Ag₂As₉In₂RaSn₆ in C2, monoclinic by ML-r2SCAN+rVV10 -> E_form -0.2 eV/atom
O₁₀Si₂Zr₃ in P3₂21, trigonal, neutral O vacancy, at the O-rich extreme by ML-r2SCAN -> defect formation energy 5.7 eV
CuNiZn₂ in P4/mmm, tetragonal by ML-r2SCAN, from the Fermi surface -> ⟨ħω_p⟩ 7.5 eV
NbP(103) contact on BaSrTi₂O₆(100) [perovskite (110)] by ML-r2SCAN+rVV10 with HSE06 band edges (remark: this method failed a lab check) -> electron injection barrier 0.1 eV
melt-quenched amorphous MgO–Ta₂O₅–Al₂O₃ (66.7 mol% MgO, 20 mol% Ta₂O₅, 13.3 mol% Al₂O₃) by ML-HSE06 (remark: a learned potential made the glass) -> estimated band gap including tail states 5.0 eV
Rb2InGaTe4 in I-42m by ML-r2SCAN+rVV10 -> average electron effective mass 0.3 m_e
PbTiO₃/KNbO₃, (001) orientation, at the in-plane lattice constant of LaLuO₃ by an ML model of a dielectric-dependent hybrid + SOC (remark: this method failed a lab check) -> hole barrier from PbTiO₃ into KNbO₃ 0.7 eV
BaMgO₂ in Cmcm, orthorhombic, F atom occupying an O lattice site by ML-r2SCAN with HSE06 band edges (remark: further charges may be stable) -> (+/0) level relative to the valence band maximum 4.7 eV